Q: What does ML-DD-RSH-CAM give for a sulfur antisite on the gallium site in BiGaS3 (space group P2_1/m) (remark: further charges may be stable)?
A: The transition level above valence band (+1/0) is 0.90 eV.

Task: estimate the ML-r2SCAN+rVV10 result for KGaAs (space group Cm).
Answer: electron effective mass 0.30 m_e

Task: estimate the ML-r2SCAN+rVV10 result for CaLaAlSiS2 (0001) (space group R-3m).
Answer: work function 4.57 eV

Q: What does ML-r2SCAN+rVV10 give for AgAlP2S6 (space group C2)?
A: The mean lattice thermal conductivity with one isotope of each element at 300 K by the Boltzmann equation in r2SCAN is 1.40 W/(m K).

Task: estimate the ML-r2SCAN+rVV10 result for single-layer ZrS2 on a TiSe2 electrode.
Answer: unrelaxed work of separation 0.26 J/m²

Q: What does ML-r²SCAN give for Tc3Ni on amorphous HfO2 with 4.5 O/nm² between them (remark: a learned potential made the glass)?
A: The unrelaxed work of separation is 2.68 J/m².

Q: What does ML-r²SCAN give for Fe–Co–Zr–B metallic glass (51 at.% Fe, 22 at.% Co, 16 at.% Zr and 11 at.% B) (remark: a learned potential made the glass)?
A: The formation energy is -0.02 eV/atom.

Q: What does ML-r2SCAN+rVV10 give for Sr2TiO4(110) [I4/mmm] covered by Pt(110) [Fm-3m] (remark: this method failed a lab check)?
A: The work of separation is 1.62 J/m².

Q: What does ML-r2SCAN+rVV10 give for ZrI2Cl (space group Cmcm)?
A: The plasma frequency is 1.19 eV.

Task: estimate the ML-r²SCAN result for Fe5Sn (010) (space group C2/m).
Answer: work function 4.57 eV

Task: estimate the ML-r²SCAN result for Zr15TaO32 (space group P1).
Answer: hole mass 14.1 m_e

Q: What does ML-r²SCAN give for Cu3Sc2AlO6 (space group R-3c)?
A: The bulk modulus is 161 GPa.

Task: estimate the ML-r²SCAN result for Sc2SiO5 (space group Cmcm) (remark: without LO-TO splitting).
Answer: highest zone-center phonon 925 cm-1

Task: estimate the ML-r2SCAN+rVV10 result for ordered Hf0.5Zr0.5Mg0.5Cd0.5N2 (space group P2_1/m) (temperature: 300).
Answer: mean lattice thermal conductivity with one isotope of each element at 300 K by the Boltzmann equation in r2SCAN 6.6 W/(m K)

Task: estimate the ML-r2SCAN+rVV10 result for K2YBiS4 (111) (space group P2/m).
Answer: ionization potential 4.79 eV

Task: estimate the ML-r²SCAN result for Mg4ZnMn4 (space group I4/mmm).
Answer: plasma frequency 3.47 eV